Estimated by a model fitted to DFT

Pm-3m lead titanate (110) grown on R-3m KYS2(10-14) | ML-r²SCAN+rVV10 | ideal work of separation: 1.06 J/m²
P6_3/mcm Mn5Ge3(10-10) grown on Cmcm nickel monoboride (010) | ML-r²SCAN+rVV10 | ideal work of separation: 2.41 J/m²
Pnma platinum monogermanide (011) grown on P4/mmm NbIr(101) | ML-r²SCAN+rVV10 | ideal work of separation: 2.93 J/m²
Pm-3m YMg(100) on Fm-3m SrO(100) | ML-r²SCAN+rVV10 (remark: this method failed a lab check: work of separation) | ideal work of separation: 1.65 J/m²
P42/mnm TaO2(110) on I4/mcm W2B(211) | ML-r²SCAN+rVV10 | ideal work of separation: 2.5 J/m²
P-6m2 tungsten carbide (11-20) grown on Cmcm magnesium dititanate (001) | ML-r²SCAN+rVV10 (remark: this method failed a lab check: work of separation) | ideal work of separation: 2.57 J/m²
R-3m bismuth(0001) grown on Pm-3m TiRe(111) | ML-r²SCAN+rVV10 | ideal work of separation: 2.41 J/m²
P-31m Li2ZrF6(20-21) on Fm-3m KI(100) | ML-r²SCAN+rVV10 | ideal work of separation: 0.17 J/m²
P6/mmm MgB2(10-11) on Pm-3n Nb3Sn(110) | ML-r²SCAN+rVV10 | ideal work of separation: 3.98 J/m²
Fd-3m LaPt2(111) on P-62m Pd2Ge(11-21) | ML-r²SCAN+rVV10 | ideal work of separation: 2.77 J/m²
I4/mcm pentamolybdenum trisilicide (101) grown on Pm-3m TmMg(110) | ML-r²SCAN+rVV10 | ideal work of separation: 3.17 J/m²
P-31c Ti3O(0001) grown on P6/mmm BaAg5(0001) | ML-r²SCAN+rVV10 | ideal work of separation: 3.13 J/m²
Pm-3m Ba3SnO(100) on Im-3m Na(100) | ML-r²SCAN+rVV10 | ideal work of separation: 0.71 J/m²
P6_3/mmc Al5C3N(0001) grown on R-3m strontium orthovanadate (0001) | ML-r²SCAN+rVV10 | ideal work of separation: 1.01 J/m²
P6_3/mmc beryllium(0001) grown on I4/mmm tungsten disilicide (001) | ML-r²SCAN+rVV10 | ideal work of separation: 2.48 J/m²
P4/nmm CuMnAs(100) grown on I4/mmm NbGa3(001) | ML-r²SCAN+rVV10 | ideal work of separation: 2.62 J/m²